Surrogate-model predictions

1. Fd-3m LaRh2(110) on I-42d CuInTe2(110): surrogate r²SCAN+rVV10 (remark: this method failed a lab check: work of separation) work of separation 2.03 J/m²
2. interface between Ca (111) and diamond-structured C (110): surrogate r²SCAN+rVV10 (remark: this method failed its lab check) work of separation 3.07 J/m²
3. Pm-3m YPt3(100) on P42/mnm TaO2(100): surrogate r²SCAN+rVV10 work of separation 2.02 J/m²
4. interface between Pt (001) and YSi (111): surrogate r²SCAN+rVV10 (remark: this method has passed no lab check, and failed one on pairs that react) work of separation 4.39 J/m²
5. Pb₃O₄ (100) [Pbam]/MgTe₂ (110) [Pa3̄] interface: surrogate r²SCAN+rVV10 work of separation 0.71 J/m²
6. Ir₄Si₅ (101̄) [P2₁/m]/Pt₆Si₅ (001) [P2₁/m] interface: surrogate r²SCAN+rVV10 work of separation 3.3 J/m²
7. Pd₃Te₂ (010) [Cmcm]/LaSF (001) [P4/nmm] interface: surrogate r²SCAN+rVV10 (remark: this method failed a lab check: work of separation) work of separation 1.06 J/m²
8. Ho (101̄0) [P6₃/mmc]/BaMoO₃ (110) [Pm3̄m] interface: surrogate r²SCAN+rVV10 work of separation 3.17 J/m²
9. PtCoO₂ (0001) [R3̄m]/SrCaSn (001) [Pnma] interface: surrogate r²SCAN+rVV10 (remark: this method failed a lab check: work of separation) work of separation 3.95 J/m²
10. interface between Y (0001) and CoSi₂ (111): surrogate r²SCAN+rVV10 (remark: this method has passed no lab check, and failed one on pairs that react) work of separation 3.89 J/m²
11. Sn (101) [I4₁/amd]/RbHoO₂ (0001) [R3̄m] interface: surrogate r²SCAN+rVV10 (remark: this method failed a lab check: work of separation) work of separation 0.45 J/m²
12. BaTiO₃ (100) [P4mm]/PtP₂ (100) [Pa3̄] interface: surrogate r²SCAN+rVV10 work of separation 1.32 J/m²